Surrogate-model predictions

formula, system, theory, remark, result
sapphire (Al2O3), Ge_Al-Na_i complex, ML-HSE06, -, binding energy for Ge_Al(+1) + Na_i(+1) → Ge_Al–Na_i(+2) -0.36 eV
cubic GaSb, Li substituting for Ga in the first coordination shell of Mo occupying one Ga site, estimated HSE06, shallow levels aren't counted, thermodynamic 0/-1 level above the valence band 0.02 eV